Estimated by a model fitted to DFT

Task: estimate the surrogate HSE06 result for a Si dopant on an Y site adjacent to interstitial Mn in cubic yttrium oxide.
Answer: complex binding energy (positive if bound) for Si_Y¹⁻ + Mn_i⁰ -> (Si_Y–Mn_i)¹⁻ 1.44 eV

Q: What does surrogate HSE06 give for a Ge dopant on an Al site adjacent to a K dopant on an Al site in α-alumina [No. 167]?
A: The complex binding energy (positive if bound) for Fermi level at the valence band maximum is -0.19 eV.

Task: estimate the ML-estimated HSE06 result for In on Si's site next to interstitial vanadium (V, which isn't a vacancy) in diamond cubic Si [Fd-3m] (remark: shallow levels aren't counted).
Answer: (0/1+) thermodynamic transition level above the valence band edge 0.85 eV

Q: What does surrogate r2SCAN give for diffusion of Hf-site Fe via Hf vacancies in monoclinic hafnium oxide [No. 14] (q=0)?
A: The migration barrier is 3 eV.

Q: What does ML-predicted r2SCAN give for interstitial B (B_i) diffusion in α-quartz germanium dioxide [No. 152] (q=-1)?
A: The migration barrier is 2.18 eV.

Q: What does ML-HSE06 give for Cu on Sn's site next to In on Sn's site in rutile SnO2 [P42/mnm] (remark: shallow levels aren't counted)?
A: The (0/1+) thermodynamic transition level above the valence band edge is 0.25 eV.

Task: estimate the ML-estimated HSE06 result for an In dopant on a Zr site adjacent to a Mg dopant on a Zr site in monoclinic zirconia [No. 14].
Answer: complex binding energy (positive if bound) for neutral defects 0.89 eV

Q: What does ML-estimated HSE06 give for a Sn dopant on a Si site adjacent to a vacancy on the Si sublattice in beta-silicon nitride (remark: shallow levels aren't counted)?
A: The (3-/2-) thermodynamic transition level below the conduction band edge is 2.54 eV.

Q: What does ML-estimated r2SCAN give for Ni migration by the interstitial mechanism in In2O3 [Ia-3] (bixbyite, charge +4)?
A: The migration barrier is 1.54 eV.

Task: estimate the estimated HSE06 result for P on N's site next to Y on Ga's site in wurtzite GaN [P63mc].
Answer: complex binding energy (positive if bound) for P_N¹⁺ + Y_Ga⁰ + 4 h⁺ -> (P_N–Y_Ga)⁵⁺ 0.24 eV

Q: What does ML-HSE06 give for Nb migration by the vacancy mechanism in Ga2O3 [C2/m] (β-phase, on Ga's site, paired with a vacancy of Ga, charge -1)?
A: The migration barrier is 2.7 eV.

Task: estimate the ML-estimated HSE06 result for a Pd dopant on a C site adjacent to interstitial O in 4H-silicon carbide (remark: shallow levels aren't counted).
Answer: (3-/2-) thermodynamic transition level above the valence band edge 3.1 eV

Q: What does ML-HSE06 give for a P dopant on an O site adjacent to a vacancy on the Zn sublattice in wurtzite zinc oxide [No. 186] (remark: shallow levels aren't counted)?
A: The (1-/1+) thermodynamic transition level above the valence band edge is 1.83 eV.

Q: What does estimated HSE06 give for a vacancy on the In sublattice adjacent to interstitial K in zinc-blende indium phosphide?
A: The complex binding energy (positive if bound) for Fermi level at the valence band maximum is 0.47 eV.

Q: What does surrogate HSE06 give for an In dopant on a B site adjacent to a Mg dopant on a B site in h-boron nitride (remark: shallow levels aren't counted)?
A: The (1-/0) thermodynamic transition level above the valence band edge is 2.46 eV.

Task: estimate the surrogate HSE06 result for a C dopant on a Se site adjacent to a F dopant on a Se site in 2H-tungsten diselenide.
Answer: complex binding energy (positive if bound) for C_Se¹⁻ + F_Se⁰ -> (C_Se–F_Se)¹⁻ 1.01 eV

Q: What does ML-predicted HSE06 give for Be on Zn's site next to In on Zn's site in zinc-blende ZnS [F-43m]?
A: The complex binding energy (positive if bound) for neutral defects is 0.17 eV.

Q: What does surrogate r2SCAN give for Ta migration by the interstitial mechanism in Sc2O3 [Ia-3] (bixbyite, charge +5)?
A: The migration barrier is 2.32 eV.

Task: estimate the ML-r2SCAN result for interstitial Co (Co_i) diffusion in rhombohedral lithium tantalate [No. 161] (q=+2).
Answer: migration barrier 1.52 eV

Q: What does surrogate HSE06 give for interstitial Ag (Ag_i) diffusion in wurtzite aluminum nitride [No. 186] (q=+2)?
A: The migration barrier is 1.05 eV.

Task: estimate the ML-estimated HSE06 result for a Sc dopant on a Ti site adjacent to a Sc dopant on a Ti site in anatase titanium dioxide [No. 141] (remark: shallow levels aren't counted).
Answer: (2-/0) thermodynamic transition level above the valence band edge 1.15 eV

Task: estimate the ML-estimated HSE06 result for interstitial Au (Au_i) diffusion in zinc-blende aluminum arsenide [No. 216] (q=-1).
Answer: migration barrier 0.69 eV

Q: What does ML-predicted HSE06 give for an As dopant on a Si site adjacent to a Ga dopant on an O site in α-quartz silica (remark: shallow levels aren't counted)?
A: The (0/1+) thermodynamic transition level above the valence band edge is 3.06 eV.

Task: estimate the ML-HSE06 result for interstitial Co next to interstitial Ge in diamond-cubic Ge [Fd-3m].
Answer: complex binding energy (positive if bound) for Co_i¹⁺ + Ge_i⁰ -> (Co_i–Ge_i)¹⁺ 0.64 eV

Q: What does ML-estimated HSE06 give for B on W's site next to In on W's site in 2H-WS2 [P63/mmc]?
A: The complex binding energy (positive if bound) for B_W¹⁻ + In_W²⁻ -> (B_W–In_W)³⁻ is -0.4 eV.

Q: What does ML-HSE06 give for La on Si's site next to Sr on Hf's site in HfSiO4 [I41/amd] (remark: shallow levels aren't counted)?
A: The (3-/2-) thermodynamic transition level above the valence band edge is 2.33 eV.

Q: What does surrogate HSE06 give for a substitutional Ag atom adjacent to a substitutional B atom in cubic diamond (carbon)?
A: The complex binding energy (positive if bound) for Ag_C¹⁺ + B_C¹⁻ + h⁺ -> (Ag_C–B_C)¹⁺ is 3.3 eV.

Task: estimate the surrogate HSE06 result for interstitial Li next to interstitial O in hexagonal La2O3 [P-3m1].
Answer: complex binding energy (positive if bound) for Li_i¹⁺ + O_i⁰ -> (Li_i–O_i)¹⁺ 0.09 eV